# Approximate values from a learned model for real and hypothetical materials (not calculations)

We ran ML-r2SCAN on amorphous Ge28P9Se63 (remark: a learned potential made the glass) and found that its static dielectric constant is 9.0.

When NbMoThN (Pmm2, orthorhombic) is calculated with ML-r2SCAN, the resistivity at 300 K is 26.0 μΩ cm.

We ran ML-r2SCAN on CrZn5Al8 (I-4m2, tetragonal) and found that its estimated band gap is 0.00 eV.

We ran ML-r2SCAN+rVV10 with HSE06 band edges on a H vacancy in C6H6NRbSe3S (P2_1/c, monoclinic) (remark: further charges may be stable) and found that its transition level above valence band (0/-1) is 1.62 eV.